Surrogate-model predictions

Calculations on I on O's site next to In on Ge's site in rutile GeO2 [P42/mnm] with ML-predicted HSE06 (remark: shallow levels aren't counted) yield a (+4/+2) defect level above the top of the valence band of 0.21 eV.